Machine-learning estimates (not calculations):

When amorphous Sr0.8Ga0.2O1.1/Si is calculated with ML-r²SCAN with hybrid band edges (remark: a learned potential made the glass; this method failed a lab check), the barrier height for electrons going from the semiconductor to the insulator is 0.90 eV.
When amorphous Al0.5Sr0.5O0.91N0.23/Si is calculated with ML-r²SCAN with hybrid band edges, after melting in r²SCAN (remark: this method failed a lab check), the barrier height for electrons going from the semiconductor to the insulator is 1.12 eV.
We ran ML-r²SCAN with hybrid band edges on amorphous Al0.6Pr0.4O1.5/InAs (remark: a learned potential made the glass; this method failed a lab check; 4f levels left out) and found that its barrier height for electrons going from the semiconductor to the insulator is 3.51 eV.
When amorphous La0.8Zr0.2O1.6/GaN is calculated with ML-r²SCAN with hybrid band edges (remark: a learned potential made the glass; this method failed a lab check), the barrier height for electrons going from the semiconductor to the insulator is 1.75 eV.
When amorphous InErO3/GaN is calculated with ML-r²SCAN with hybrid band edges (remark: a learned potential made the glass; this method failed a lab check; 4f levels left out), the barrier height for electrons going from the semiconductor to the insulator is -0.57 eV.
When amorphous HfO2/Si3Ge is calculated with ML-r²SCAN with hybrid band edges (remark: a learned potential made the glass; this method failed a lab check), the barrier height for electrons going from the semiconductor to the insulator is 1.83 eV.
When amorphous SiN0.52O1.22/1L WSe2 is calculated with ML-r²SCAN with hybrid band edges (remark: a learned potential made the glass; this method failed a lab check), the barrier height for electrons going from the semiconductor to the insulator is 1.93 eV.
We ran ML-r²SCAN with hybrid band edges on amorphous In0.8Hf0.2O1.6 on 4H-SiC (remark: a learned potential made the glass; this method failed a lab check) and found that its barrier height for electrons going from the semiconductor to the insulator is -1.85 eV.